Surrogate-model predictions (not first-principles results):

* orthorhombic Cd$_{4}$Te$_{3}$Se(111) [Pmm2]: ML-DFT (r2SCAN) surface energy per unit area 0.34 J/m^2
* orthorhombic Au$_{3}$AsSe$_{4}$(010) [Pmn2$_{1}$]: ML-DFT (r2SCAN) surface energy per unit area 0.09 J/m^2
* orthorhombic Li$_{6}$O$_{2}$F$_{4}$(100) [Imm2]: ML-r2SCAN+rVV10 surface energy per unit area 0.55 J/m^2
* Hf2Mn6Co5Mo3Ir2 [Fm-3m], (111) surface: ML-DFT (r2SCAN) surface energy per unit area 2.47 J/m^2
* monoclinic TlCa$_{2}$Cl$_{5}$(100) [P2$_{1}$/c]: ML-r2SCAN+rVV10 surface energy per unit area 0.30 J/m^2
* hexagonal Au$_{5}$Tl(20-21) [P6/mmm]: ML-DFT (r2SCAN) surface energy per unit area 0.69 J/m^2
* Y4AuTeS2 [P2/m], (100) surface: ML-r2SCAN+rVV10 surface energy per unit area 1.04 J/m^2
* monoclinic LiSn$_{2}$Sb$_{3}$(110) [Cc]: ML-DFT (r2SCAN) surface energy per unit area 0.45 J/m^2
* triclinic C$_{26}$H$_{18}$Cl$_{2}$N$_{2}$Pd(01-1) [P-1]: ML-r2SCAN+rVV10 surface energy per unit area 0.10 J/m^2
* monoclinic ScGaTe$_{3}$(31-1) [Cc]: ML-r2SCAN+rVV10 surface energy per unit area 0.42 J/m^2
* trigonal Dy$_{4}$Ir$_{9}$Pt$_{3}$(10-15) [P3m1]: ML-DFT (r2SCAN) surface energy per unit area 2.15 J/m^2
* triclinic Al$_{2}$SnO$_{5}$(100) [P-1]: ML-DFT (r2SCAN) surface energy per unit area 1.42 J/m^2
* tetragonal Al₂BiO₅ [P4/mmm, No. 123], (104) surface: ML-DFT (r2SCAN) surface energy per unit area 0.66 J/m^2
* monoclinic YZr$_{4}$N(010) [C2/c]: ML-DFT (r2SCAN) surface energy per unit area 1.62 J/m^2
* LaNa [P63/mmc], (0001) surface: ML-DFT (r2SCAN) surface energy per unit area 0.42 J/m^2
* Ba3Co18B15Pt4 [I4mm], (112) surface: ML-DFT (r2SCAN) surface energy per unit area 1.68 J/m^2
* trigonal La$_{2}$Ga$_{4}$AgPt$_{4}$(10-10) [P-3m1]: ML-DFT (PBEsol) surface energy per unit area 1.21 J/m^2
* orthorhombic Al$_{5}$As$_{3}$S$_{3}$(100) [Pna2$_{1}$]: ML-r2SCAN+rVV10 surface energy per unit area 0.79 J/m^2
* trigonal InCuS$_{2}$(0001) [P-3m1]: ML-r2SCAN+rVV10 surface energy per unit area 0.32 J/m^2
* tetragonal RbFe$_{2}$Cl$_{6}$(100) [P4/mmm]: ML-DFT (r2SCAN) surface energy per unit area 0.13 J/m^2
* orthorhombic Ba$_{6}$Au$_{2}$In(110) [Immm]: ML-DFT (r2SCAN) surface energy per unit area 0.38 J/m^2
* Cs2Rb3Br5 [C2/m], (110) surface: ML-r2SCAN+rVV10 surface energy per unit area 0.22 J/m^2
* cubic MnNiSn(331) [F-43m]: ML-DFT (r2SCAN) surface energy per unit area 1.40 J/m^2
* Cu3ZrSe3 [P-1], (1-22) surface: ML-r2SCAN+rVV10 surface energy per unit area 0.46 J/m^2
* rhombohedral SrPd$_{3}$H$_{6}$(10-11) [R3]: ML-r2SCAN+rVV10 surface energy per unit area 0.74 J/m^2
* orthorhombic Hf$_{2}$GaGe(210) [Pmma]: ML-DFT (r2SCAN) surface energy per unit area 1.38 J/m^2
* La3SnTeO9 [Pnma], (001) surface: ML-DFT (r2SCAN) surface energy per unit area 0.68 J/m^2
* tetragonal ZnGaAlGeAs$_{4}$(001) [P-42$_{1}$m]: ML-DFT (r2SCAN) surface energy per unit area 0.85 J/m^2
* hexagonal W$_{4}$CoC$_{3}$(0001) [P6$_{3}$/mmc]: ML-DFT (r2SCAN) surface energy per unit area 2.96 J/m^2
* trigonal CsCaCrCl$_{6}$(10-10) [P312]: ML-r2SCAN+U surface energy per unit area 0.17 J/m^2
* monoclinic RbTi$_{9}$V$_{12}$N$_{25}$(11-1) [C2/m]: ML-DFT (r2SCAN) surface energy per unit area 1.21 J/m^2
* tetragonal Y$_{2}$MgAl$_{2}$(211) [P4/mbm]: ML-DFT (r2SCAN) surface energy per unit area 1.20 J/m^2